In place of calculations or measurements, all entries below give a machine-learned model's estimate of what the named method would yield. Some random noise has been added.

In this work, the binding energy (positive if they attract) (between neutral defects) for an Y–Zn defect pair (Y_Al–Znᵢ) in rhombohedral LaAlO₃ at the estimated hybrid DFT (HSE06) level is 0.8 eV.
Method: estimated hybrid DFT (HSE06); property: binding energy (positive if they attract) (between neutral defects); structure: In on Ge's site next to Sb on Ge's site in zinc-blende SiGe (F-43m, an ordered alloy); value: 1.4 eV.
For a system consisting of an interface between amorphous Al$_{0.6}$Nd$_{0.4}$O$_{1.5}$ and Si(001) containing substitutional N (remark: an idealized interface; a learned potential made the glass), the estimated DFT (r2SCAN) interfacial dopant segregation energy is -1.7 eV.
Question: For Cl on O's site next to Ta on Al's site in rhombohedral LaAlO3 (R-3c), what is the binding energy (positive if they attract) (between neutral defects) in estimated hybrid DFT (HSE06)? Answer: -1.03 eV.
